Approximate values from a learned model for materials that may not exist

ML-r2SCAN run on crystalline Nb3Ca electrode on a-Al2O3, interfacial oxygen 4.5 nm⁻² (remark: a learned potential made the glass) finished: unrelaxed work of separation = 2.61 J m⁻²
ML-r2SCAN and r2SCAN+rVV10 run on K2HfI6 [Fm-3m] finished: optical permittivity ε_opt = 4.07
ML-r2SCAN run on La solute in hcp Co at 550 K finished: ΔG_seg at grain boundaries = -1.81 eV
ML-HSE06 on a learned potential's paths run on monoclinic PrMnO4 [P21/c, #14], Mn vacancy hopping, ion charge: 2, path: the easiest finished: migration energy barrier = 1.88 eV
ML-r2SCAN+rVV10 with HSE06 band edges run on Mg (10-10)/single-layer GaS contact (remark: this method failed a lab check) finished: electron injection barrier = 0.35 eV
ML-r2SCAN+U run on tetragonal Sn2MnO6 [P42/mnm, #136], neutral point defect V(O), O-rich finished: defect formation enthalpy ΔH_f = 3.34 eV
ML-r2SCAN+rVV10 run on amorphous Al-Zr-O (cation ratio Al:Zr = 81:19) (remark: a learned potential made the glass) finished: formation energy per atom (E_form) = -3.31 eV/atom
ML-r2SCAN+U run on tetragonal Ba2ZrWO6 [I4/mmm, #139] finished: effective mass of holes = 3.3 m0
ML-r2SCAN run on Ru2B3 on GaP(110) finished: interfacial energy per unit area (γ_int) = 1.22 J m⁻²
ML-r2SCAN run on Zn/AlGaN2 (10-10) metal-semiconductor junction finished: interfacial energy per unit area (γ_int) = 1.40 J m⁻²
ML-r2SCAN with HSE06's shift run on amorphous yttrium aluminum silicon oxide (Y0.49Al0.26Si0.25O1.625) (remark: a learned potential made the glass; this method failed a lab check) finished: estimated Tauc gap energy E_T = 5.99 eV
ML-r2SCAN+rVV10 run on amorphous tin indium hafnium oxide (Sn0.57In0.32Hf0.11O1.84) (remark: a learned potential made the glass) finished: density ρ = 7.01 g cm⁻³
ML-r2SCAN+rVV10 with HSE06 band edges run on film of ZnS (110) (F-43m) on CuInSe2 (110) (I-42d) finished: valence-band edge of ZnS above that of CuInSe2 = -1.20 eV
ML-r2SCAN run on amorphous tin aluminum lead oxide (Sn0.69Al0.23Pb0.08O1.805) (remark: a learned potential made the glass) finished: static dielectric constant ε_0 = 14.1
ML-r2SCAN with HSE06 band edges run on CuS2/O-terminated diamond (100) metal-semiconductor junction (remark: this method failed a lab check) finished: electron injection barrier = 2.32 eV
ML-r2SCAN run on orthorhombic Sc3Ga2Cu3F18 [Pmmn, #59] finished: estimated E_g = 1.42 eV